Q: What does ML-r²SCAN+rVV10 give for monolayer Bi2Se3 on Cr(110)?
A: The energy per unit area to separate the interface into unrelaxed slabs is 5.0 J m⁻².

Task: estimate the ML-r2SCAN result for a largely disordered RuSc/a-HfSiO₄ stack (remark: a learned potential made the glass; this method failed a lab check).
Answer: effective work function 3.8 eV

Task: estimate the ML-r²SCAN+rVV10 with HSE06 band edges result for a Vac_Tl center in Tl₂S₂ (P-62m, no. 189) (in the growth that favours it most) (remark: further charges may be stable).
Answer: midgap formation energy 0.6 eV

Task: estimate the ML-r2SCAN result for NbRu on amorphous HfO2 with 2 O/nm² between them (remark: a learned potential made the glass).
Answer: work per unit area to separate the interface without relaxation 3.2 J m⁻²

Q: What does ML-HSE06 give for Nd₆Ge₂SiTe₃ (C2/m, no. 12) (remark: 4f levels left out)?
A: The predicted E_gap is 0.0 eV.

Task: estimate the ML-r²SCAN+rVV10 result for amorphous TeO₂–ZrO₂–SiO₂ (76 mol% TeO₂, 13 mol% ZrO₂, 11 mol% SiO₂) (remark: a learned potential made the glass).
Answer: formation energy -1.6 eV/atom

Q: What does ML-r2SCAN give for the (120) surface of LiVMoO6 (Cm) (from the bulk band edges)?
A: The ionization energy is 8.6 eV.

Task: estimate the ML-r²SCAN+rVV10 result for the Os(0001)/CaMoO₄(112) (scheelite type) interface (remark: this method failed a lab check).
Answer: reversible work per unit area to separate the interface into two free surfaces 1.0 J m⁻²

Task: estimate the ML-r²SCAN with HSE06 band edges result for Ga on ZnO(000-1) (remark: this method failed a lab check).
Answer: n-SBH -0.3 eV

Q: What does ML-r²SCAN+D3 give for amorphous Ga₇As₇₁S₂₂ (at.%) (remark: a learned potential made the glass)?
A: The formation energy is 0.0 eV/atom.

Q: What does ML-r2SCAN give for ZrTi3N4 (Cmmm) (remark: without LO-TO splitting)?
A: The highest phonon wavenumber at q = 0 (without LO–TO splitting) is 615 cm⁻¹.

Q: What does ML-HSE06 give for the (010) surface plane of RbGd(SO₄)₂ (P2/c, no. 13) (from the bulk band edges)?
A: The ionization energy is 8.5 eV.

Q: What does ML-r²SCAN+rVV10 give for Pmn21 Te2SO7(010) on Pm-3m YB6(110), fit 3 (remark: this method failed a lab check)?
A: The work per unit area to separate the interface into two free surfaces is 0.9 J m⁻².

Q: What does ML-HSE06 give for SbAsTe2S (R3m)?
A: The predicted E_gap is 0.7 eV.

Task: estimate the ML-r2SCAN result for La2Sb2Nb (C2/m).
Answer: bulk modulus 66 GPa

Q: What does ML-r²SCAN+rVV10 give for Ca₃RhBi₃ (P2₁/m, no. 11)?
A: The predicted E_gap is 0.0 eV.

Q: What does ML-r²SCAN+rVV10 give for a NaBr(100)/Fe(100) stack, coincidence cell 2 (remark: this method failed a lab check)?
A: The work per unit area to separate the interface into two free surfaces is 0.5 J m⁻².

Task: estimate the ML-r²SCAN with HSE06 band edges result for N-terminated diamond(110) covered by Rh (remark: this method failed a lab check).
Answer: n-SBH 2.6 eV

Task: estimate the ML-HSE06 result for V₅GaB₂ (I4/mcm, no. 140).
Answer: predicted E_gap 0.0 eV

Q: What does ML-r²SCAN with HSE06 band edges give for a Vac_S center in BiAs₃S₆ (P2₁, no. 4) (remark: further charges may be stable)?
A: The E(0/-) - E_VBM is 1.5 eV.

Q: What does ML-r²SCAN+U give for Li₂VOF₄ (P2₁, no. 4)?
A: The hole effective mass mh* is 20 m₀.

Task: estimate the ML-r2SCAN result for Cu₅Au₄Al (Fdd2, no. 43).
Answer: shear modulus G 35 GPa

Q: What does ML-r²SCAN+rVV10 give for C18H15Br2Nb3O2 (P-1)?
A: The effective mass of electrons is 12 m₀.

Task: estimate the ML-r²SCAN and r²SCAN+rVV10 result for RbLiZnSe₂ (P2₁2₁2, no. 18).
Answer: static εr 9

Q: What does ML-r²SCAN+rVV10 give for a SnO(001)/ZnSe(110) stack (remark: this method failed a lab check)?
A: The work per unit area to separate the interface into two free surfaces is 0.3 J m⁻².

Task: estimate the ML-r2SCAN result for the (0001) surface of Sc5Sb4S (R-3m).
Answer: electron work function 4.0 eV

Q: What does ML-r²SCAN+U+rVV10 give for LiCa₂Mg₁₂Ni₄SbO₂₀ (P-1, no. 2)?
A: The bulk modulus is 155 GPa.

Task: estimate the ML-r²SCAN+rVV10 with HSE06 band edges result for Immm Sr2PdO3(001) on I-42d CuInS2(110).
Answer: barrier height for holes going from Sr₂PdO₃ to CuInS₂ -0.4 eV

Task: estimate the ML-r2SCAN result for the (10-11) surface plane of LaHfAl₂ (P-3m1, no. 164).
Answer: electron work function 3.3 eV

Task: estimate the ML model of the study of adsorption in HSE06 (starting from r²SCAN's structures) result for the (201) surface plane of Sm₂GeO₅ (Pnma, no. 62).
Answer: DFT-HSE06 adsorption energy of atomic hydrogen 0.6 eV

Task: estimate the ML-r²SCAN+rVV10 with HSE06 band edges result for monolayer WS₂ in contact with Ag(110) (remark: this method failed a lab check).
Answer: n-SBH 0.4 eV

Q: What does ML-r²SCAN+rVV10 give for Si₄H₈Br₄O₂Ge (Pbcn, no. 60)?
A: The shear modulus G is 4.9 GPa.